Estimated by a model fitted to DFT

3C-SiC, C vacancy beside P in place of one Si atom / ML-predicted HSE06 / fixed-charge binding energy for P_Si(+1) + v_C(+2) → P_Si–v_C(+3): -0.74 eV
germanium, substitutional tellurium on the germanium sublattice next to a sodium atom at an interstitial site / ML-estimated HSE06 / E_B (neutral): 0.13 eV
monoclinic ZrO2, Mo substituting for Zr as a nearest neighbour of an empty Zr lattice site / ML-predicted HSE06 / binding energy evaluated at mid-gap: 2.22 eV
SiGe, ordered as zinc blende (the real alloy is random), Ga at a site normally held by Ge in the first coordination shell of Li occupying one Ge site / ML-HSE06 / binding energy (attraction positive) for Ga_Ge(-1) + Li_Ge(-2) → Ga_Ge–Li_Ge(-3): -0.43 eV
wurtzite GaN (space group P63mc), extra Li atom between lattice sites as a nearest neighbour of a single W atom replacing Ga / estimated HSE06 / binding energy at E_F = the conduction band's bottom: 0.5 eV
silicon, first-neighbour pair formed by O at an interstitial site and I occupying one Si site / ML-predicted HSE06 / binding energy of the pair in charge state +2: 0.17 eV
monoclinic HfO2, Al on Hf's site next to interstitial Be / ML-predicted HSE06 / neutral binding energy: 4.11 eV
bixbyite Y2O3, interstitial Cl atom and Mn at an interstitial site side by side / estimated HSE06 / binding energy of the pair in charge state 0: 0.77 eV
θ-Al2O3, first-neighbour pair formed by one Lu atom in place of a host Al atom and Ag occupying one Al site / ML-estimated HSE06 / energy lowering upon pairing, Ag_Al(0) + Lu_Al(0) → Ag_Al–Lu_Al(0): 0.29 eV
litharge-type SnO, Sr occupying one Sn site next to one Be atom in an interstitial position / estimated HSE06 / complex binding energy for total charge 0: 0.01 eV
h-BN (space group P63/mmc), nearest-neighbor pair of a Hf atom occupying a B site and Cl on the N site / ML-estimated HSE06 / binding energy, neutral complex from neutral partners: 2.27 eV
α-quartz SiO2, nearest-neighbour pair of substitutional Re on the Si site and the Sn-on-Si substitution / ML-estimated HSE06 / energy released by the reaction Re_Si(-1) + Sn_Si(-1) → Re_Si–Sn_Si(-2): 0.01 eV